A fitted model's guesses for materials that may not exist

ML-r2SCAN run on Ba₃CeSn [Pm] finished: plasma frequency = 0.90 eV
ML-r2SCAN run on In2Sn2Te3 [R-3m] finished: plasma frequency = 1.36 eV
ML-r2SCAN run on ScLa2Al [P4mm] finished: plasma frequency = 2.91 eV
ML-r2SCAN run on Mg7Ga2 [P-31m] finished: plasma frequency = 6.66 eV